# Estimates from a network trained on simulations for materials that may not exist (not simulated directly)

When glassy Ge–P–Te–Se (12 at.% Ge, 17 at.% P, 29 at.% Te and 42 at.% Se) is calculated with ML-r2SCAN+rVV10 (remark: a learned potential made the glass), the volumetric mass density is 4.5 g/cc. When glassy Sb–Se–S (31 at.% Sb, 24 at.% Se and 45 at.% S) is calculated with ML-r2SCAN+rVV10 (remark: a learned potential made the glass), the volumetric mass density is 4.2 g/cc. When glassy InWSnMgOx (In:W:Sn:Mg = 30:30:26:14) is calculated with ML-r2SCAN+rVV10 (remark: a learned potential made the glass), the volumetric mass density is 6.4 g/cc. We ran ML-r2SCAN+rVV10 on amorphous Ge28Sn12Se30Te30 (remark: a learned potential made the glass) and found that its volumetric mass density is 5.2 g/cc.